Machine-learning estimates, not calculations

| crystal | space group | system | functional | remark | result |
|---|---|---|---|---|---|
| wurtzite AlN | P6_3mc | Ga_{Al}–H_{i} complex | estimated hybrid DFT (HSE06) | - | binding energy (positive if they attract) (Ga_Al(0) + H_i(+1) → Ga_Al–H_i(+1)) 0.16 eV |
| monoclinic HfO2 | P21/c | Ti on Hf's site next to interstitial Ni | estimated hybrid DFT (HSE06) | shallow levels aren't counted | transition level below conduction band (+3/+2) 4.65 eV |
| wurtzite GaN | P63mc | Al on Ga's site next to Sr on Ga's site | estimated hybrid DFT (HSE06) | shallow levels aren't counted | transition level above valence band (0/-1) 0.69 eV |
| θ-Al2O3 | C2/m | Cl on O's site next to In on Al's site | ML-predicted hybrid DFT (HSE06) | - | binding energy (positive if they attract) (Cl_O(+1) + In_Al(0) → Cl_O–In_Al(+1)) 0.14 eV |
| hexagonal La2O3 | - | C_{La}–Sc_{La} complex | ML-predicted hybrid DFT (HSE06) | shallow levels aren't counted | transition level above valence band (+3/+2) 0.55 eV |
| cubic Sc2O3 | - | C_{O}–Cr_{i} complex | ML-predicted hybrid DFT (HSE06) | shallow levels aren't counted | transition level above valence band (+6/+4) 2 eV |
| Ge-I | - | Ga_{Ge}–Na_{i} complex | estimated hybrid DFT (HSE06) | - | binding energy (positive if they attract) (Ga_Ge(-1) + Na_i(+1) → Ga_Ge–Na_i(0)) 0.4 eV |
| B1 MgO | - | As_{O}–Sc_{Mg} complex | ML-hybrid DFT (HSE06) | - | binding energy (positive if they attract) (Fermi level at the conduction band's bottom) 0.59 eV |
| α-quartz SiO2 | P3_221 | N_{O}–Cu_{i} complex | surrogate hybrid DFT (HSE06) | - | binding energy (positive if they attract) (N_O(0) + Cu_i(+2) → N_O–Cu_i(+2)) 0.68 eV |
| monoclinic ZrO2 | P21/c | Sr on Zr's site next to interstitial Co | surrogate hybrid DFT (HSE06) | - | binding energy (positive if they attract) (Sr_Zr(-2) + Co_i(+3) → Sr_Zr–Co_i(+1)) 1.72 eV |
| zircon-type ZrSiO4 | - | Sn_{Si}–Va_{O} complex | ML-hybrid DFT (HSE06) | - | binding energy (positive if they attract) (Sn_Si(-2) + v_O(0) → Sn_Si–v_O(-2)) 2.33 eV |
| zinc-blende GaSb | - | gallium-vacancy-assisted migration of gallium-site scandium, q = +3 | ML-predicted DFT (r2SCAN) | - | migration barrier 1.67 eV |
| c-Si | - | Pd_{Si}–Ni_{i} complex | ML-hybrid DFT (HSE06) | - | binding energy (positive if they attract) (Fermi level at the conduction band's bottom) 0.53 eV |
| zincite (ZnO) | - | In_{Zn}–F_{i} complex | estimated hybrid DFT (HSE06) | - | binding energy (positive if they attract) (Fermi level at the conduction band's bottom) 0.72 eV |
| bixbyite In2O3 | Ia-3 | interstitial Co next to interstitial Ni | ML-predicted hybrid DFT (HSE06) | - | binding energy (positive if they attract) (Co_i(+2) + Ni_i(+2) → Co_i–Ni_i(+4)) -1.31 eV |
| rhombohedral LaAlO3 | R-3c | interstitial Cu next to interstitial Cu | estimated hybrid DFT (HSE06) | shallow levels aren't counted | transition level above valence band (+2/0) 4.66 eV |
| ZnTe | F-43m | Al migration by the interstitial mechanism, zinc-blende, charge +1 | ML-DFT (r2SCAN) | - | migration barrier 0.97 eV |
| cubic GaAs | - | O_{As}–O_{i} complex | surrogate hybrid DFT (HSE06) | - | binding energy (positive if they attract) (between neutral defects) 0.8 eV |
| β-Si3N4 | P6_3/m | Se_{N}–H_{i} complex | surrogate hybrid DFT (HSE06) | - | binding energy (positive if they attract) (between neutral defects) 3.51 eV |
| 3C-SiC | - | nitrogen interstitial migration, q = -1 | ML-estimated DFT (r2SCAN) | - | migration barrier 2.29 eV |
| cubic diamond (C) | - | Mo_{C}–Sn_{C} complex | ML-predicted hybrid DFT (HSE06) | - | binding energy (positive if they attract) (Fermi level at the valence band's top) -0.59 eV |
| rutile GeO2 | P42/mnm | As on Ge's site next to interstitial Cr | estimated hybrid DFT (HSE06) | - | binding energy (positive if they attract) (Fermi level at mid-gap) -0.57 eV |
| Si2N2O | Cmc21 | Mn migration by the interstitial mechanism, orthorhombic, charge +2 | ML-predicted hybrid DFT (HSE06) | - | migration barrier 0.37 eV |
| HfZrO4 | Pc | Na_{Hf}–Ta_{Hf} complex, ordered arrangement of the alloy atoms | surrogate hybrid DFT (HSE06) | - | binding energy (positive if they attract) (Fermi level at the host's own trapped hole's level) 0.08 eV |